Rough figures, taken from calculations and perturbed at random

{"formula": "WC-type tantalum mononitride", "case": "H interstitial migration", "xc": "approximate r2SCAN meta-GGA", "[0 0 1] migration barrier [eV]": 2.04}
{"formula": "β-gallium(III) oxide", "case": "Mn interstitial migration, q=+3, unpaired electrons: 4", "xc": "approximate r2SCAN meta-GGA", "[0 1 0] migration barrier [eV]": 0.35}
{"formula": "SrTiO3", "sg": "I4/mcm", "case": "Co migration by the interstitial mechanism, tetragonal, charge +3, unpaired electrons: 2", "xc": "approximate r2SCAN meta-GGA", "remark": "If the spin changes on the way, to 4 unpaired electrons, the barrier in HSE06 could be as low as 1.76 eV", "3D migration energy barrier E_m [eV]": 1.65}
{"formula": "4H-silicon carbide", "case": "Hf interstitial migration, q=0", "xc": "approximate r2SCAN meta-GGA", "remark": "The lowest form's or the saddle's largest moves, in the smaller cell and then in HSE06, add up to over 0.8 Å, so HSE06's value is less sure", "2D migration barrier in the (0 0 1) plane [eV]": 2.3}
{"formula": "Y3Al5O12", "sg": "Ia-3d", "case": "Zn migration by the interstitial mechanism, garnet, charge +2", "xc": "approximate r2SCAN meta-GGA", "3D migration energy barrier E_m [eV]": 0.58}
{"formula": "tetragonal stannous oxide", "case": "In interstitial migration, q=+1", "xc": "approximate HSE06 hybrid DFT", "2D migration barrier in the (0 0 1) plane [eV]": 0.87}
{"formula": "orthorhombic disilicon dinitride oxide", "case": "C interstitial migration, q=-2", "xc": "approximate r2SCAN meta-GGA", "[0 0 1] migration barrier [eV]": 2.81}
{"formula": "bixbyite yttria", "case": "P interstitial migration, q=-1", "xc": "approximate r2SCAN meta-GGA", "3D migration energy barrier E_m [eV]": 1.21}
{"formula": "molybdenum", "case": "Pd–vacancy pair moving on the Mo sublattice", "xc": "approximate r2SCAN meta-GGA", "3D migration energy barrier E_m [eV]": 1.39}
{"formula": "CoSi2", "sg": "Fm-3m", "case": "B migration by the vacancy mechanism, fluorite-type, on Si's site, paired with a vacancy of Si", "xc": "approximate r2SCAN meta-GGA", "3D migration energy barrier E_m [eV]": 1.91}